A fitted model's guesses for possibly hypothetical materials (not first-principles results):

crystal  space group  theory  plasma energy [eV]
Y$_2$Cu$_4$Ir$_3$Sn  P$\bar{4}$m2  ML-DFT (r2SCAN)  3.51
TiMnCo4Ge2  I41/amd  ML-DFT (r2SCAN)  3.07
WNiRhIr  I$\bar{4}$m2  ML-DFT (r2SCAN)  5.18
Sc$_3$ZrC$_2$Se$_2$  R3m  ML-DFT (r2SCAN)  2.85
SrSc$_6$Zn$_3$  P2$_1$/m  ML-DFT (r2SCAN)  1.31
Hf$_2$GaN  R3m  ML-DFT (r2SCAN)  4.43
Y$_6$Ti$_9$Cu$_3$P$_{10}$  P$\bar{3}$m1  ML-DFT (r2SCAN)  2.07
ordered Zr$_5$Sn$_{1.5}$Ge$_{1.5}$C  I$\bar{4}$  ML-DFT (r2SCAN)  1.84